Machine-learning estimates, not calculations

1. SiC (space group P6₃mc, no. 186), diffusion of the Ti_C-V_C complex, 4H, charge state -1: ML-predicted r2SCAN migration barrier 4.42 eV
2. TiO₂ (space group I4₁/amd, no. 141), diffusion of the Cu_Ti-V_Ti complex, anatase, charge state -6: ML-predicted HSE06 migration barrier 2.06 eV
3. Si, diffusion of interstitial Zn, charge state +1: estimated HSE06 migration barrier 0.45 eV
4. Al₂O₃ (space group C2/m, no. 12), diffusion of the As_O-V_O complex, θ-phase, charge state -1: ML-r2SCAN migration barrier 4.2 eV